Machine-learning estimates, not calculations

zinc-blende InP [F-43m], Sc in place of one In atom beside B on the In site by ML-estimated HSE06 → defect-pair binding energy for B_In(0) + Sc_In(0) → B_In–Sc_In(0) -0.01 eV
CuAu-I ordered InGaAs2, interstitial H atom adjacent to an interstitial vanadium atom, ordered alloy phase by ML-estimated HSE06 hybrid DFT → complex binding energy (energy cost of separating the pair) for Fermi energy at the conduction band edge 0.38 eV
alpha-Al2O3 [R-3c], nearest-neighbor pair of Li in place of one Al atom and Hf on the Al site by surrogate HSE06 → charge-neutral pair binding energy 6.54 eV
monoclinic HfO2 [P21/c], one K atom in place of a host Hf atom with Se at a site normally held by O as its nearest neighbour by surrogate HSE06 → E_B (neutral) 3.57 eV
4H-SiC, Co on Si's site next to interstitial N by estimated HSE06 (remark: shallow levels aren't counted) → 0/-1 ionization level above the VBM 1.64 eV
wurtzite AlN [P63mc], Mn atom at an interstitial site beside C on the N site by ML-predicted HSE06 → energy gain upon C_N(-1) + Mn_i(+1) → C_N–Mn_i(0) 1.51 eV
bulk 2H-WSe2, Al at a W site paired with a Re atom occupying a W site by ML-predicted HSE06 → pair binding energy at total charge -1 0.87 eV
diamond cubic Si [Fd-3m], Ni atom at an interstitial site beside an Au_Si substitution by surrogate HSE06 (remark: shallow levels aren't counted) → energy of the +1/0 transition above the valence band top 0.2 eV
monoclinic ZrO2, complex of a K atom occupying a Zr site and Nb substituting for Zr by estimated HSE06 (remark: shallow levels aren't counted) → transition level above valence band (+2/0) 0.88 eV
quartz (SiO2) [P3221], interstitial F next to interstitial O by surrogate HSE06 → binding energy (positive if they attract) (F_i(0) + O_i(0) → F_i–O_i(0)) 1.91 eV
In2O3, Ni_int with charge 0, bixbyite by ML-r2SCAN → migration barrier 1.03 eV
GaN [P63mc], Fe substituting Ga and migrating via a Ga vacancy with charge -2, wurtzite by ML-estimated r2SCAN → migration enthalpy 2.24 eV
Hf0.5Zr0.5O2 in hafnia's polar orthorhombic form, with Hf and Zr in alternate (001) planes, single Ca atom replacing Zr as a nearest neighbour of Ga at a site normally held by Hf by ML-predicted HSE06 → complex binding energy, Ca_Zr(0) + Ga_Hf(-1) → Ca_Zr–Ga_Hf(-1) 0.85 eV
germanium, B_Ge substitutional defect and Zn occupying one Ge site on neighbouring sites by ML-estimated HSE06 → energy lowering upon pairing, B_Ge(-1) + Zn_Ge(-2) → B_Ge–Zn_Ge(-3) -0.6 eV
SnO [P4/nmm], interstitial Pd atom, q = 0, tetragonal by ML-estimated r2SCAN → activation energy for migration 0.66 eV
zinc-blende GaAs, Br on As's site next to Ti on Ga's site by ML-HSE06 → energy gain upon Br_As(0) + Ti_Ga(0) → Br_As–Ti_Ga(0) 0.5 eV